Surrogate-model predictions for materials that may not exist (not simulated directly).

ML-r2SCAN+rVV10 with HSE06 band edges gives the Zn3Mo2O9(001) (P21/m)/Ba2BiSbO6(10-14) (R-3) interface, coincidence cell 2 a valence-band edge of Zn3Mo2O9 above that of Ba2BiSbO6 of -1.51 eV.

ML-r2SCAN+rVV10 with HSE06 band edges predicts that I4mm BaSrTi2O6(100) [perovskite (110)] on P-4m2 AlGaAs2(100) [zincblende (110)] has a valence-band edge of BaSrTi2O6 above that of AlGaAs2 of -3.37 eV.

ML-r2SCAN+rVV10 with HSE06 band edges predicts that the K3As(10-10) (P63/mmc)/LaOBr(001) (P4/nmm) interface has a valence-band edge of K3As above that of LaOBr of 4.39 eV.

ML-r2SCAN+rVV10 with HSE06 band edges predicts that the YCrO3(100) (Pnma)/AlN(10-10) (P63mc) interface has a valence-band edge of YCrO3 above that of AlN of -0.45 eV.

ML-r2SCAN+rVV10 with HSE06 band edges gives the SrZnO2(001) (Pnma)/Ca2V2O7(101) (P-1) interface, coincidence cell 3 a valence-band edge of SrZnO2 above that of Ca2V2O7 of 1.21 eV.

ML-r2SCAN+rVV10 with HSE06 band edges predicts that the BiOF(001) (P4/nmm)/La3TaO7(100) (Cmcm) interface, coincidence cell 2 has a valence-band edge of BiOF above that of La3TaO7 of -2.26 eV.

ML-r2SCAN+rVV10 with HSE06 band edges predicts that the Si3N4(10-10) (P31c)/ScAlN2(010) (Pmc21) [wurtzite (10-10)] interface has a valence-band edge of Si3N4 above that of ScAlN2 of -0.04 eV.

ML-r2SCAN+rVV10 with HSE06 band edges predicts that the MgGeAs2(100) (I-42d)/ZnSe(110) (F-43m) interface has a valence-band edge of MgGeAs2 above that of ZnSe of 0.85 eV.

ML-r2SCAN+rVV10 with HSE06 band edges predicts that the HfO2(111) (Fm-3m)/BaTe(100) (Fm-3m) interface has a valence-band edge of HfO2 above that of BaTe of -2.80 eV.

ML-r2SCAN+rVV10 with HSE06 band edges predicts that P63mc CdBr2(0001) [4H polytype] on P63/mmc YCuO2(11-20) has a valence-band edge of CdBr2 above that of YCuO2 of -2.92 eV.

ML-r2SCAN+rVV10 with HSE06 band edges gives the SrO2(001) (I4/mmm)/NiWO4(120) (P2/c) interface a valence-band edge of SrO2 above that of NiWO4 of 0.83 eV.

ML-r2SCAN+rVV10 with HSE06 band edges gives P-1 In4Sn3O12(001) on Fm-3m GeTe(100) a valence-band edge of In4Sn3O12 above that of GeTe of -3.51 eV.

ML-r2SCAN+rVV10 with HSE06 band edges gives the LaAlO3(100) (Pm-3m)/Ag2O3(010) (Fdd2) interface a valence-band edge of LaAlO3 above that of Ag2O3 of 0.06 eV.

ML-r2SCAN+rVV10 with HSE06 band edges predicts that P-3m1 Er2O2Se(0001) on C2/m MgV2O6(001) (remark: 4f levels left out) has a valence-band edge of Er2O2Se above that of MgV2O6 of 2.61 eV.

ML-r2SCAN+rVV10 with HSE06 band edges predicts that the ScF3(110) (Pm-3m)/SrSi6N8(110) (Imm2) interface has a valence-band edge of ScF3 above that of SrSi6N8 of -4.40 eV.

ML-r2SCAN+rVV10 with HSE06 band edges predicts that the MoS2(0001) (P63/mmc)/Si(111) (Fd-3m) interface has a valence-band edge of MoS2 above that of Si of -0.08 eV.

ML-r2SCAN+rVV10 with HSE06 band edges predicts that the Cs2PbCl6(100) (Fm-3m)/InSb(110) (F-43m) interface has a valence-band edge of Cs2PbCl6 above that of InSb of -2.31 eV.

ML-r2SCAN+rVV10 with HSE06 band edges gives I4/mmm Ca2ZnN2(001) on F-43m CdTe(110) a valence-band edge of Ca2ZnN2 above that of CdTe of 0.81 eV.

ML-r2SCAN+rVV10 with HSE06 band edges predicts that Fd-3m ZnGa2O4(100) on Cmc21 SrBi2Ta2O9(100) has a valence-band edge of ZnGa2O4 above that of SrBi2Ta2O9 of -0.63 eV.

ML-r2SCAN+rVV10 with HSE06 band edges predicts that the AlGa3N4(010) (Cm) [wurtzite (11-20)]/Si(110) (Fd-3m) interface has a valence-band edge of AlGa3N4 above that of Si of -2.04 eV.

ML-r2SCAN+rVV10 with HSE06 band edges gives Fm-3m KF(100) on Fd-3m Si(111) a valence-band edge of KF above that of Si of -5.09 eV.

ML-r2SCAN+rVV10 with HSE06 band edges predicts that the ScF3(110) (Pm-3m)/Ba5Nb4O15(0001) (P-3m1) interface has a valence-band edge of ScF3 above that of Ba5Nb4O15 of -5.30 eV.

ML-r2SCAN+rVV10 with HSE06 band edges gives the RbNdO2(10-14) (R-3m)/Cu3VS4(110) (P-43m) interface (remark: 4f levels left out) a valence-band edge of RbNdO2 above that of Cu3VS4 of -0.79 eV.

ML-r2SCAN+rVV10 with HSE06 band edges predicts that the Ba2BiSbO6(01-12) (R-3)/KMgF3(100) (Pm-3m) interface has a valence-band edge of Ba2BiSbO6 above that of KMgF3 of 4.69 eV.

ML-r2SCAN+rVV10 with HSE06 band edges gives the BaCu2Se2(100) (Pnma)/BaO2(001) (I4/mmm) interface a valence-band edge of BaCu2Se2 above that of BaO2 of 1.96 eV.

ML-r2SCAN+rVV10 with HSE06 band edges gives the Li2O(111) (Fm-3m)/Pd3P2S8(0001) (P-3m1) interface a valence-band edge of Li2O above that of Pd3P2S8 of 1.16 eV.

ML-r2SCAN+rVV10 with HSE06 band edges gives Fm-3m NiO(100) on I-42m Cu2ZnGeSe4(101) a valence-band edge of NiO above that of Cu2ZnGeSe4 of -0.97 eV.

ML-r2SCAN+rVV10 with HSE06 band edges predicts that the SrBiO3(010) (P21/c)/HfZrO4(001) (P21) [ferroelectric hafnia (100)] interface has a valence-band edge of SrBiO3 above that of HfZrO4 of 1.67 eV.

ML-r2SCAN+rVV10 with HSE06 band edges predicts that the SnS2(0001) (P-3m1)/BaTiO3(100) (P4mm) interface has a valence-band edge of SnS2 above that of BaTiO3 of -0.55 eV.

ML-r2SCAN+rVV10 with HSE06 band edges predicts that Pnma InSbS3(001) on P-1 HfZrO4(110) [baddeleyite (110)] has a valence-band edge of InSbS3 above that of HfZrO4 of 1.05 eV.

ML-r2SCAN+rVV10 with HSE06 band edges gives the NaBr(100) (Fm-3m)/ScTaO4(110) (P2/c) interface a valence-band edge of NaBr above that of ScTaO4 of 1.03 eV.

ML-r2SCAN+rVV10 with HSE06 band edges gives the CaPdF6(11-20) (R-3)/SrMg2Bi2(10-11) (P-3m1) interface a valence-band edge of CaPdF6 above that of SrMg2Bi2 of -3.87 eV.